AuZnBa (P6_3mc), (11-23)-oriented surface by ML-r²SCAN → surface formation energy 0.6 J m-2
AgNbO7S2 (Cmcm), (100)-oriented surface by ML-r²SCAN+rVV10 → surface formation energy 0.2 J m-2
Au9Pt2Pd3Co2 (C2/m), (130)-oriented surface by ML-r²SCAN → surface formation energy 1.3 J m-2
Co21Mn2B6 (Fm-3m), (210)-oriented surface by ML-r²SCAN → surface formation energy 2.6 J m-2